Values estimated by a neural network for real and hypothetical materials:

* La2TlAgTe4 in Cm, (11-4) surface: ML-r²SCAN+rVV10 ionization potential 4.90 eV
* Sr4La6I12(I2) in R3m, (11-20) surface: ML-r²SCAN ionization potential 3.50 eV
* KCu3S2(310) in C2/m: ML-r²SCAN ionization potential 3.74 eV
* perovskite lanthanum vanadite(201) in Pnma: ML-r²SCAN+U ionization potential 3.77 eV
* ScGeTaO6(100) in P42nm: ML-r²SCAN ionization potential 8.05 eV
* Ti2Cr7Si3Te3O40(21-31) in R3: ML-r²SCAN ionization potential 7.85 eV
* KPrS2(10-14) in R-3m: ML-r²SCAN+rVV10 (remark: 4f levels left out) ionization potential 4.98 eV
* ErZnFeO4 in R3m, (0001) surface: ML-r²SCAN+U (remark: 4f levels left out) ionization potential 5.47 eV
* HgBiTaO5(21-1) in P21/c: ML-r²SCAN ionization potential 6.61 eV
* B2SbAs in I-42d, (110) surface: ML-r²SCAN ionization potential 5.03 eV
* ZnRh2Se4 in Fd-3m, (100) surface: ML-r²SCAN ionization potential 5.19 eV
* Cs2CdSnSe4(100) in I-42m: ML-r²SCAN+rVV10 ionization potential 5.75 eV
* NaZr2S4F in Pmmn, (001) surface: ML-r²SCAN ionization potential 5.69 eV
* Na2Er2B2TeO10(10-2) in P21/c: ML-r²SCAN (remark: 4f levels left out) ionization potential 5.71 eV
* RbNb2O4(PO4) in C2/c, (100) surface: ML-r²SCAN ionization potential 5.38 eV
* Cd3TeSeS(11-20) in P3m1: ML-r²SCAN+rVV10 ionization potential 5.70 eV
* Pt2HfO6(110) in Pnnm: ML-r²SCAN ionization potential 6.64 eV
* Li8Th3ZrTe12(001) in P2: ML-r²SCAN+rVV10 ionization potential 4.73 eV
* K4Rb2Te4Se2O21 in P21/c, (100) surface: ML-r²SCAN ionization potential 6.00 eV
* HgTlAlTe4(110) in I-4: ML-r²SCAN ionization potential 5.30 eV
* InGa2Se3(100) in C2/m: ML-r²SCAN+rVV10 ionization potential 5.71 eV
* Cd2SnSe4(211) in I-4: ML-r²SCAN+rVV10 ionization potential 5.79 eV
* Y6BeI12(010) in P-1: ML-r²SCAN ionization potential 4.11 eV
* TlKP2O7(11-1) in P21/c: ML-r²SCAN+rVV10 ionization potential 6.74 eV